Properties predicted by machine learning for known or invented materials (not first-principles results)

formula & space group & system & method & remark & result \\
\hline
LaAs$_4$Pd$_3$ & R-3m, no. 166 & - & ML-DFT-r2SCAN & - & enthalpy of formation -0.65 eV/atom \\
NaH$_2$PO$_4$·H$_2$O & Pna2$_1$, no. 33 & at 300 kelvin & ML-DFT-r2SCAN & - & κ$_{lat}$ without phonon-isotope scattering 1.53 W/m-K \\
O$_{13}$SbN$_2$H$_{11}$I$_2$ & Cm, no. 8 & - & ML-r²SCAN+rVV10 & - & m$_h$* 10.2 m_e \\
Ca$_6$AgAs$_4$PtC$_6$ & P6$_3$/mmc, no. 194 & - & ML-DFT-r2SCAN & - & enthalpy of formation -0.68 eV/atom \\
SrCeI$_6$ & R-3, no. 148 & - & ML-r²SCAN+rVV10 & - & predicted band gap 0.91 eV \\
CaSc$_2$Mg$_3$ (102) & P4/mmm, no. 123 & - & ML-DFT-r2SCAN & - & E$_{surf}$ 0.96 J m⁻² \\
VN on ZnO(0001) & - & - & ML-DFT-r2SCAN & - & specific interface energy γ$_i$ -0.84 J m⁻² \\
Pd$_3$Ge$_4$ (10-14) & R-3m, no. 166 & - & ML-r²SCAN+rVV10 & - & work function 4.64 eV \\
Mg$_2$In$_3$TiS$_8$ & R-3m, no. 166 & magnesium diffusing interstitially, ion charge: 1, path: the easiest & ML-HSE06 on a learned potential's paths & - & activation energy for migration 0.64 eV \\
ordered Hf$_{0.5}$Ti$_{0.5}$O$_2$ & P2/c, no. 13 & aluminum on the hafnium site (AlHf), at the allowed chemical potentials that minimize its formation energy & ML-r²SCAN with HSE06 band edges & further charges may be stable & defect formation energy at mid-gap 1.38 eV \\
amorphous Sb25Te44Ge31 & - & - & ML-DFT-r2SCAN & a learned potential made the glass & static relative permittivity 40.7 \\
Ti$_3$SiB$_5$ (010) & Cmcm, no. 63 & - & ML-RPBE & - & RPBE adsorption energy of N -0.66 eV \\